The ML-estimated direct energy gap of BrSY (Pnma, #62) is on the order of 3.65 electron volts. Keep in mind that the ML-estimated direct bandgap of CaPb3O4 is 3.59 eV.